## trigonal Ra2Al8Ag2Pd3Au4 [P31m]
ML-r²SCAN results
Ranganathan–Ostoja-Starzewski anisotropy index: 0.57

## rhombohedral Ca2B2Zn3 [R-3m]
ML-r²SCAN results
lowest bare plasma energy over all polarisations: 2.87 eV

## C12H12Br2CdN2 [C2/c]
ML-r2SCAN+rVV10 results
predicted bandgap volume deformation potential αV: 1.19 eV

## cubic NdFe4Ge12 [Im-3]
ML-r²SCAN results
electronic density of states at the Fermi level N(EF): 0.335 per eV per atom

## orthorhombic Zr3Ir2CoZnAl2 [Amm2]
ML-r²SCAN results
C66: 88.7 GPa

## monoclinic Cr9MoAu2O19 [P2/c]
ML-r2SCAN+U results
magnetic energy difference ΔE = E_other − EFM (lowest-energy other order): -11 meV per magnetic atom

## Nb4Sn3Ge3IrPd [P63/mmc]
ML-r²SCAN results
Ranganathan–Ostoja-Starzewski anisotropy index: 0.32

## MgNi2Ga2 [P-3m1]
ML-r²SCAN results
absorptive part ε2 of the interband dielectric function averaged from 800 to 2500 nm: 18.1